Machine-learning estimates for materials that may not exist (not first-principles results)

crystal, theory, remark, Young's modulus [GPa]
amorphous As16Ge8W50Se26, ML-r2SCAN+rVV10, a learned potential made the glass, 83
amorphous P77H23 at 2.269 g/cm³, ML-r2SCAN+rVV10, a learned potential made the glass, 68
"amorphous Cu-Zr (46 at.% Zr, balance Cu)", ML-r²SCAN, a learned potential made the glass; the modulus is about 15% above a fully relaxed glass's, 79
amorphous tin tungsten indium oxide (Sn0.57W0.36In0.07O2.325), ML-r2SCAN+rVV10, a learned potential made the glass, 82
"amorphous Si-N-O (43 at.% N and 4 at.% O, balance Si, density 2.291 g/cm³)", ML-r2SCAN+rVV10, a learned potential made the glass, 139
amorphous tantalum hafnium titanium oxide (Ta0.71Hf0.22Ti0.07O2.355), ML-r2SCAN+rVV10, a learned potential made the glass, 102
amorphous In82Sn18 oxide, ML-r2SCAN+rVV10, a learned potential made the glass, 112
"amorphous W-Sc-N (26 at.% Sc and 6 at.% N, balance W)", ML-r²SCAN, a learned potential made the glass; the modulus is about 15% above a fully relaxed glass's, 145
amorphous silicon hafnium potassium oxide (Si0.47Hf0.45K0.08O1.88), ML-r2SCAN+rVV10, a learned potential made the glass, 81
"amorphous S-Sb-In (20 at.% Sb and 16 at.% In, balance S)", ML-r2SCAN+rVV10, a learned potential made the glass, 26.7
amorphous Al77P11Sr12 oxynitride with 55% N, ML-r2SCAN+rVV10, a learned potential made the glass, 163
"amorphous Si0.383C0.234N0.383:H (6 at.% H, density 2.233 g/cm³)", ML-r2SCAN+rVV10, a learned potential made the glass, 151
"amorphous Te-Se-Ge (21 at.% Se and 18 at.% Ge, balance Te)", ML-r2SCAN+rVV10, a learned potential made the glass, 17.9
amorphous Sr14As15Sb6Te65, ML-r2SCAN+rVV10, a learned potential made the glass, 21.7
"amorphous Se-Ge-As-Te (30 at.% Ge, 11 at.% As and 11 at.% Te, balance Se)", ML-r2SCAN+rVV10, a learned potential made the glass, 19.7
amorphous (Si0.73Ti0.27)O2, ML-r2SCAN+rVV10, a learned potential made the glass, 63
amorphous silicon calcium hafnium oxide (Si0.47Ca0.39Hf0.14O1.61), ML-r2SCAN+rVV10, a learned potential made the glass, 79
amorphous Sn64Sb15Zn15Se6 oxide, ML-r2SCAN+rVV10, a learned potential made the glass, 115
"amorphous Te-Ge-Sb (41 at.% Ge and 15 at.% Sb, balance Te)", ML-r2SCAN+rVV10, a learned potential made the glass, 30.1
amorphous Co76Ni14P10, ML-r²SCAN, a learned potential made the glass; the modulus is about 15% above a fully relaxed glass's, 151
amorphous W57Ir35Pt8, ML-r²SCAN, a learned potential made the glass; the modulus is about 15% above a fully relaxed glass's, 217
amorphous Si-Al-Ga-O (cation ratio Si:Al:Ga = 84:9:7), ML-r2SCAN+rVV10, a learned potential made the glass, 69
amorphous Si63Al16Ge15Pd6 oxide, ML-r2SCAN+rVV10, a learned potential made the glass, 66
amorphous In71Si29 oxynitride with 47% N, ML-r2SCAN+rVV10, a learned potential made the glass, 116
"amorphous Se-S-Ge-As (28 at.% S, 22 at.% Ge and 20 at.% As, balance Se)", ML-r2SCAN+rVV10, a learned potential made the glass, 17.1
"amorphous Te-S-Ge (41 at.% S and 2 at.% Ge, balance Te)", ML-r2SCAN+rVV10, a learned potential made the glass, 17.1
"amorphous Se-Sb-Si (45 at.% Sb and 6 at.% Si, balance Se)", ML-r2SCAN+rVV10, a learned potential made the glass, 19.7
amorphous Si19.9Lu18.4O49.9N11.7, ML-r2SCAN+rVV10, a learned potential made the glass, 110
amorphous Al65Si22Hf13 oxynitride with 46% N, ML-r2SCAN+rVV10, a learned potential made the glass, 181
"amorphous Co-Ga-La (13 at.% Ga and 8 at.% La, balance Co)", ML-r²SCAN, a learned potential made the glass; the modulus is about 15% above a fully relaxed glass's, 109
"amorphous Si0.084C0.916:H (17 at.% H, density 2.152 g/cm³)", ML-r2SCAN+rVV10, a learned potential made the glass, 197
"amorphous As-S-Te (37 at.% S and 20 at.% Te, balance As)", ML-r2SCAN+rVV10, a learned potential made the glass, 16.9